Machine-learning estimates, not calculations

ML-predicted r2SCAN+rVV10 gives the CaWO₄(001)/Ca₃Ti₂O₇(100) interface an ideal work of separation (W_sep) of 1.34 J/m2.
ML-predicted r2SCAN+rVV10 predicts that R-3c Fe2O3(0001) on P41212 SiO2(101) has an ideal work of separation (W_sep) of 2.21 J/m2.
ML-predicted r2SCAN+rVV10 predicts that the MoC(112̄0)/TiO(001) interface has an ideal work of separation (W_sep) of 3.43 J/m2.
ML-predicted r2SCAN+rVV10 gives the SiGe(110)/GeSe(001) interface an ideal work of separation (W_sep) of 1.23 J/m2.
ML-predicted r2SCAN+rVV10 gives the Ta₂AlC(0001)/ZrB₂(0001) interface an ideal work of separation (W_sep) of 7.99 J/m2.
ML-predicted r2SCAN+rVV10 gives Cu(001) on Si-terminated 312 MAX-type Ti₃SiC₂(0001) (remark: this method has passed no lab check, and failed one on pairs that react) a separation work of 3.35 J/m2.
ML-predicted r2SCAN+rVV10 gives the CrB₄(100)/NiAs(101̄0) interface an ideal work of separation (W_sep) of 2.93 J/m2.
ML-predicted r2SCAN+rVV10 predicts that the Ta₅B₆(010)/Ag(100) interface has an ideal work of separation (W_sep) of 2.85 J/m2.
ML-predicted r2SCAN+rVV10 predicts that the InTe(111)/VB₂(101̄1) interface has an ideal work of separation (W_sep) of 1.37 J/m2.
ML-predicted r2SCAN+rVV10 predicts that the GdAlO₃(001)/LuNiSb(110) interface has an ideal work of separation (W_sep) of 1.15 J/m2.
ML-predicted r2SCAN+rVV10 gives the FeSn(0001)/MoSi₂(110) interface an ideal work of separation (W_sep) of 3.78 J/m2.
ML-predicted r2SCAN+rVV10 gives the In(001)/BaMoO₃(100) interface an ideal work of separation (W_sep) of 1.11 J/m2.